Calculated results with some random noise added

| crystal | space group | case | functional | remark | result |
|---|---|---|---|---|---|
| monoclinic HfO2 | - | W substituting for Hf in the first coordination shell of the Ca-on-Hf substitution | approximate HSE06 | some electrons of W_Hf(-3) may be the host's own | binding energy for E_F pinned at the conduction band's bottom -0.37 eV |
| wurtzite GaN | - | one Cd atom in place of a host Ga atom in the first coordination shell of the B_Ga substitutional defect | approximate HSE06 | - | binding energy (positive if they attract) (between neutral defects) 0.36 eV |
| HfZrO4 | Pc | Al_Zr-La_Zr pair, an ordered alloy | approximate HSE06 | the host may rearrange around Al_Zr–La_Zr(0) | energy lowering upon pairing, Al_Zr(0) + La_Zr(0) → Al_Zr–La_Zr(0) 1.56 eV |